- monoclinic Br6CsTa (C2/c, No. 15): ML-r2SCAN+rVV10 formation energy E_f calculated with spin–orbit coupling (SOC) -1.36 eV atom⁻¹
- tetragonal Ag2Cl5Rb3 (I4/mmm, No. 139): ML-HSE06 hybrid DFT predicted band gap with SOC 3.26 eV